Output of a DFT surrogate for known or invented materials:

## Ba5SrO6 (C2/m), Er on Sr's site
ML-HSE06 hybrid DFT results
remark: further charges may be stable; 4f levels left out
donor level (+1/0) above E_v: 3.49 eV

## HgIn4P4S (#160), tin substitutional on indium
ML-r2SCAN+rVV10 with HSE06 band edges results
remark: further charges may be stable
donor level (+1/0) above E_v: 1.14 eV